Estimates for ideal, clean interfaces

[ML-r2SCAN+rVV10] AlB2-type YbSi2(11-20) covered by cubic ScSb(100): work of separation = 1.1 J/m²
[ML-r2SCAN+rVV10] cubic Si(100) covered by orthorhombic PdF4(100): work of separation = 4.8 J/m²
[ML-r2SCAN+rVV10] face-centered cubic Th(100) covered by orthorhombic HfSi(001): work of separation = 2.5 J/m²
[ML-r2SCAN+rVV10] B1 ErAs(100) covered by hexagonal Hf(0001): work of separation = 2.4 J/m²
[ML-r2SCAN+rVV10] tetragonal Ni3P(110) covered by hexagonal Mg(10-10): work of separation = 2.3 J/m²
[ML-r2SCAN+rVV10] antifluorite K2S(110) covered by orthorhombic CaCl2(110): work of separation = 0.5 J/m²
[ML-r2SCAN+rVV10] Cd(0001)/scheelite-type LiYF4(112) stack (remark: this method failed a lab check: a work of adhesion's change between two substrates): work of separation = 0.3 J/m²
[ML-r2SCAN+rVV10] cubic Ca(100) covered by hexagonal La(0001): work of separation = 1.2 J/m²